crystal & space group & method & result \\
\hline
cubic AuZn(110) on a hexagonal MoTe$_{2}$(0001) substrate & - & ML-r²SCAN+rVV10 & shortest interfacial contact distance 2.99 Å \\
GeTi$_{2}$O$_{6}$ & Pnma & ML-r²SCAN+U & estimated min. direct gap 3.18 eV \\
Ni-Al compound Ni$_{2}$Al$_{3}$ & P$\bar{3}$m1 & ML-r2SCAN meta-GGA & negative ratio of transverse to axial strain 0.226 \\
Sr3Zn3Bi & P63/m & ML-r2SCAN meta-GGA & R(633 nm) 50.7 % \\